Rough figures, taken from calculations and perturbed at random.

For a system consisting of a Mo3Te4(10-11) contact to AlGaN2(010) [wurtzite (10-10)] (remark: this method failed a lab check: a barrier's change between two metals on one substrate), the approximate r2SCAN+rVV10 with HSE06 band edges barrier height Φ_Bp is about 1.54 eV.
Next is Ca2V2O7(001) deposited on CuInS2(110), where approximate r2SCAN+rVV10 with HSE06 band edges puts the conduction band offset of Ca2V2O7 with respect to CuInS2 at about 0.23 eV.
In the case of phosphorus occupying the arsenic site at the boundary between the Al0.5Ga0.5As layer and the underlying GaAs(001) (incorporated dose: 1.56x10^14 at/cm2), the E(solute at interface) − E(solute in bulk GaAs) from approximate DFT (r2SCAN) is about -0.1 eV.
In the case of an YGa contact on Ge(111) (remark: this method failed its lab check), the barrier height Φ_Bp from approximate r2SCAN with HSE06 band edges is about 0.20 eV.
In the case of Bi in place of As at the interface of Al0.5Ga0.5As on GaAs(001) (1.56×10¹⁴ per cm²), the energy on the As site in the third GaAs atomic layer relative to the main interface site from approximate hybrid DFT (HSE06) is 0.0 eV.
The (+/-) thermodynamic transition level below the conduction band edge that approximate hybrid DFT (HSE06) assigns to P on Si's site next to Zr on Si's site in alpha-quartz SiO2 (P3221) (remark: the host may rearrange around P_Si–Zr_Si(-1)) is about 2.4 eV.
Our approximate PBE0 estimate of the (2+/+) thermodynamic transition level above the valence band edge for a complex of the oxygen vacancy and the oxygen vacancy in hexagonal La2O3 (#164) is about 3.88 eV.
Our approximate hybrid DFT (HSE06) estimate of the pair binding energy (positive means attraction) for neutral defects for a complex of a phosphorus-for-carbon substitution and the silicon vacancy in 4H-SiC (remark: P_C–v_Si(0) can rearrange into a lower defect; P_C–v_Si can rearrange into a lower defect; v_Si can rearrange into a lower defect) is 4.0 eV.
Q: What is the approximate DFT (r2SCAN) E(impurity in GaAs) − E(impurity in Ge) for the fluorine interstitial defect at the interface formed by GaAs on the (001) face of germanium (incorporated dose: 1.55x10^14 at/cm2)? A: -0.20 eV.
The interfacial work of separation obtained with approximate r2SCAN+rVV10 for c-BN(110) on a MgF2(100) substrate is about 0.91 J m-2.
The predicted barrier height Φ_Bp for a HfPd3 contact on 6H-SiC(0001) (remark: this method failed its lab check), using approximate r2SCAN with HSE06 band edges, is about 2.19 eV.
For As for Si in plane 3 (site 3, with 4 Si as neighbours) at a contact of amorphous Ni0.50Si0.50 on Si, sample 4, we find the approximate HSE06 + spin-orbit coupling change in electron Schottky barrier height to be -0.7 eV.
Note on S for Si in plane 1 (site 3, with 4 Ti and 3 Si as neighbours) at a contact of amorphous Ti0.50Si0.50 on Si, sample 26: segregation energy E_seg from the bulk with approximate r2SCAN (VASP, relaxed) is -2.97 eV.
The approximate DFT (r2SCAN) number for the (-/3-) thermodynamic transition level above the valence band edge of a complex of a lutetium-for-hafnium substitution and a strontium-for-hafnium substitution in baddeleyite-type HfO2 (remark: the host may rearrange around Lu_Hf–Sr_Hf(-1)) is about 1.1 eV.
Estimated change in electron Schottky barrier height for arsenic replacing silicon at site 2 (surrounded by 1 Ti and 4 Si) in atomic plane 2 of sample 7 of an amorphous Ti0.50Si0.50 contact on silicon (approximate HSE06 (VASP, unrelaxed, k points: 2)): -0.45 eV.
The approximate r2SCAN+rVV10 with HSE06 band edges data give the valence band offset of MoS2 with respect to MgCl2 for MgCl2 on MoS2 (remark: this method failed a lab check: barrier for holes) as 3.0 eV.
